Ca6 Ga4 La2 O15 (space group Cc) | ML-r2SCAN meta-GGA | ε(0): 20.0
Cu4 Pt1 Si3 Sr2 (space group P-4m2) | ML-r2SCAN meta-GGA | Drude plasma energy ħΩ_p: 4.77 eV
As3 In5 Li2 Te4 (space group I-4m2), (100) surface, from the bulk band edges | ML-HSE06 hybrid DFT | IP: 5.37 eV
Cd1 Rb1 S4 Sb7 Zn6 (space group P2₁/m) | ML-r2SCAN+rVV10 | effective mass of a hole (m*h): 0.36 m0
Sr2OsH6 (space group Fm-3m), H vacancy | ML-r2SCAN+rVV10 with HSE06 band edges (remark: further charges may be stable) | (0/1-) thermodynamic transition level above the valence band edge: 3.15 eV
Se7 Te1 Zn8 (space group F-43m), substitutional Nb impurity at the Se site (Nb(Se)), in the growth that favours it most | ML-r2SCAN with HSE06 band edges (remark: further charges may be stable) | defect formation energy at mid-gap: 3.08 eV
Al1 Ca1 La3 O8 Sr1 (space group Amm2) | ML-r2SCAN meta-GGA | effective mass of a hole (m*h): 2.46 m0
CdInFeS₄ homobilayer | ML-r2SCAN+rVV10 (remark: this method failed a lab check) | ideal work of separation: 0.350 J m-2
elemental bismuth (Bi) (space group C2/m), vanadium dissolved at low concentration | ML-r2SCAN+rVV10 | dissolution energy from the elemental solute: 1.26 eV
ScHf3Zr2 (space group P-62m) | ML-r2SCAN meta-GGA | formation energy from the elements: 0.01 eV/atom
germanium-tellurium-sulfur glass (30 at.% Ge, 52 at.% Te and 18 at.% S) | ML-r2SCAN+rVV10 (remark: a learned potential made the glass) | mass density: 4.83 g/cm3
MgAl2(NH2)8 (space group Pc) | ML-r2SCAN+rVV10 | effective mass of a hole (m*h): 5.1 m0